Surrogate-model predictions

cubic Pd16S7(110) with a 413 MAX phase AlTi4N3(0001) overlayer | estimated r2SCAN+rVV10 | ideal work of separation: 4.69 J/m2
trigonal Ti3O(0001) with a cubic LaB6(111) overlayer | estimated r2SCAN+rVV10 | ideal work of separation: 3.32 J/m2
Cmc21 Rb2S3(100) on F-43m AlSb(110) | estimated r2SCAN+rVV10 | ideal work of separation: 0.8 J/m2
Na(110) deposited on PdCoO2(01−11) (delafossite structure) | estimated r2SCAN+rVV10 (remark: this method has passed no lab check, and failed one on pairs that react) | ideal work of separation: 1.86 J/m2
monoclinic Ga4GeO8(20-1) with a tetragonal Sn(101) overlayer | estimated r2SCAN+rVV10 (remark: this method failed a lab check: work of separation) | ideal work of separation: 0.64 J/m2
rhombohedral IrF3(10-14) with a monoclinic ScTaO4(110) overlayer | estimated r2SCAN+rVV10 | ideal work of separation: 2.77 J/m2
cubic ScPt3(110) with a CrB-type NiB(010) overlayer | estimated r2SCAN+rVV10 | ideal work of separation: 4.04 J/m2
orthorhombic Bi2TeO6(010) with a body-centered tetragonal In(001) overlayer | estimated r2SCAN+rVV10 (remark: this method failed a lab check: work of separation) | ideal work of separation: 1.5 J/m2
tetragonal Sr2TiO4(001) with a tetragonal ZnSnP2(100) overlayer | estimated r2SCAN+rVV10 | ideal work of separation: 0.32 J/m2
tetragonal MnF2(100) with a rhombohedral PtTe(0001) overlayer | estimated r2SCAN+rVV10 (remark: this method failed a lab check: work of separation) | ideal work of separation: 0.27 J/m2
cubic LaMg2(110) with a tetragonal WSi2(001) overlayer | estimated r2SCAN+rVV10 | ideal work of separation: 2.84 J/m2
orthorhombic CoGe2(111) with an orthorhombic RuB2(100) overlayer | estimated r2SCAN+rVV10 | ideal work of separation: 2.7 J/m2
P-6m2 TaN(10-11) on P6/mmm SrAg5(0001) | estimated r2SCAN+rVV10 | ideal work of separation: 2.68 J/m2
tetragonal ZnSiAs2(100) with a fcc Pt(100) overlayer | estimated r2SCAN+rVV10 (remark: this method failed a lab check: work of separation) | ideal work of separation: 3.11 J/m2
α-Al(100) with a tetragonal MnGa(001) overlayer | estimated r2SCAN+rVV10 | ideal work of separation: 4.17 J/m2
rhombohedral ZnGeO3(0001) with a hexagonal Cr2AlC(0001) overlayer | estimated r2SCAN+rVV10 (remark: this method failed a lab check: work of separation) | ideal work of separation: 2.42 J/m2
TiO2(101) (I41/amd) with a tetragonal Mo5Ge3(101) overlayer | estimated r2SCAN+rVV10 (remark: this method failed a lab check: work of separation) | ideal work of separation: 1.64 J/m2
trigonal Ta2C(10-10) with a trigonal Sc2C(01-11) overlayer | estimated r2SCAN+rVV10 | ideal work of separation: 4.15 J/m2
Pnma Ru2Si(010) on Im-3m K(100) | estimated r2SCAN+rVV10 | ideal work of separation: 1.27 J/m2
tetragonal TaP(001) with a cubic ThN(100) overlayer | estimated r2SCAN+rVV10 | ideal work of separation: 2.84 J/m2
rhombohedral MgB9N(0001) with a cubic Laves phase ZrW2(111) overlayer | estimated r2SCAN+rVV10 (remark: this method failed a lab check: work of separation) | ideal work of separation: 6.1 J/m2
cubic CoGa(110) with a tetragonal Hf3Si2(100) overlayer | estimated r2SCAN+rVV10 | ideal work of separation: 3.42 J/m2
fcc Cu(110) with a cubic YIr2(110) overlayer | estimated r2SCAN+rVV10 | ideal work of separation: 3.67 J/m2
P21/m Ta2Se3(10-1) on Fm-3m CaO(100) | estimated r2SCAN+rVV10 (remark: this method failed a lab check: work of separation) | ideal work of separation: 0.5 J/m2